Read every value below as a machine-learned estimate of what the stated method would give, not as a calculation or measurement. Some random noise has been added.

With exchange and correlation described by ML-predicted HSE, the association energy for neutral defects (isolated defects minus complex) for the nitrogen-chlorine pair (N<sub>Sb</sub>–Cl<sub>Sb</sub>) in GaSb is 0.7 eV.
We report the ML-predicted HSE capture energy (drop in energy on adding one neutral interstitial to the neutral cluster) for the defect in α-Ge made by adding an interstitial Al atom to a vacant site bordered by four Zn in substitutional positions as 3.24 eV.
The ML-predicted r²SCAN number for the bulk-to-interface segregation energy of an interface between Zr3Si2 and Ge(111) containing an extra Ag atom between lattice sites (remark: an idealized interface) is -2.3 eV.
Checked the ML-predicted r2SCAN+rVV10 relaxed adhesion energy (work per area to split the interface, minimized over which surface keeps the impurity) for a layer of Ce(111) on a substrate of delafossite-structured PtCoO2(11-20) with 9.2 atoms/nm² of Zr sandwiched between them (remark: this method has passed no lab check, and failed one on pairs that react) and got 2.25 J m⁻².
Property: interface segregation energy; system: a single In atom replacing Si at an interface site in the HfGe2 (C49)/Si(001) stack (remark: an idealized interface); ML-predicted r²SCAN value: -1.0 eV.
Based on ML-predicted r2SCAN+rVV10, the relaxed work of separation for Sn(100) bonded to α-MoB-structured MoB(110) with N at 11.6 atoms per nm² in between (remark: this method has passed no lab check, and failed one on pairs that react) is estimated at 1.0 J m⁻².
The ML-predicted r2SCAN+rVV10 number for the relaxed work of separation (cost per unit area of detaching the film, with the impurity on the more favourable face) of Au(001) on In2O3(110) (bixbyite type) with B at a dose of 6.9e14 cm^-2 between them (remark: this method failed a lab check: a work of adhesion's change between two substrates) is about 1.5 J m⁻².
Going by ML-predicted r²SCAN, the segregation energy (negative when the best interface site is more stable than a site inside the semiconductor) for an interface between Al and SiGe(110) containing a single Ag interstitial (remark: an idealized interface) should be about -1.1 eV.
The value we adopt for the ML-predicted r²SCAN energy of segregation (dopant at the optimal interface site minus dopant in the semiconductor) of substitutional As at the Si(001) face beneath a layer of HfSn (remark: an idealized interface) is -1.0 eV.
In ML-predicted r²SCAN, the relaxed adhesion energy (work per area to split the interface, minimized over which surface keeps the impurity) associated with the Pd(111)/C-terminated tungsten carbide-structured WC(0001) interface after the addition of an amount of O equivalent to 0.85 ML (remark: not checked against measurements) is 0.2 J m⁻².
Note that the ML-predicted r²SCAN interface segregation energy (lowest-energy interface site minus semiconductor bulk site) for Hf3Ge2 on Ge(110) with the Pt_i defect at the interface (remark: an idealized interface) is about -2.0 eV.
When Pd(001) deposited over 8.5 atoms of H per square nanometre on Pd-terminated delafossite-structured PdCoO2(0001) (remark: this method has passed no lab check, and failed one on pairs that react) is treated with ML-predicted r2SCAN+rVV10, the work of separation (relaxed separated slabs minus the joined interface, per unit area, with the impurity on its preferred side) is 3.6 J m⁻².
